ML estimates for known or invented materials

PbFeCl2F3 (space group P3221) by ML-DFT-HSE06 → predicted energy gap 3.50 eV
BiNiOCl3 (space group P4/nmm) by ML-DFT-HSE06 → predicted energy gap 3.62 eV
Li2SrHfSe4 (space group I-42m) by ML-DFT-HSE06 → predicted energy gap 3.05 eV
Ga2Ba2Te2S3 (space group P-3m1) by ML-GW (G0W0 from r²SCAN) → predicted energy gap 2.27 eV
Lu4O5 (space group C2) by ML-DFT-HSE06 → predicted energy gap 1.14 eV
Zn3Cd2HgBr3Cl9 (space group P-31c) by ML-DFT-HSE06 → predicted energy gap 3.54 eV
PdAgNa2F6 (space group P1) by ML-DFT-HSE06 → predicted energy gap 1.77 eV
GaTeCl (space group Pmn21) by ML-DFT-HSE06 → predicted energy gap 3.10 eV
BaZnGe (space group P4/nmm) by ML-DFT-HSE06 → predicted energy gap 0.00 eV
InScBa2S5 (space group Cmc21) by ML-DFT-HSE06 → predicted energy gap 2.81 eV
Cd3CuO4 (space group Pm-3m) by ML-DFT-HSE06 → predicted energy gap 0.23 eV
CuNa4O3 (space group Cc) by ML-DFT-HSE06 → predicted energy gap 2.81 eV
MnLiRbTe2 (space group I4mm) by ML-DFT-HSE06 → predicted energy gap 2.72 eV
Bi6Ag6TlNa2Cs9 (space group P1) by ML-DFT-HSE06 → predicted energy gap 1.32 eV
Cd2BiNaO4 (space group I-4m2) by ML-DFT-HSE06 → predicted energy gap 0.90 eV
LiLa2YTi2O8F2 (space group P21) by ML-PBE0 → predicted energy gap 5.35 eV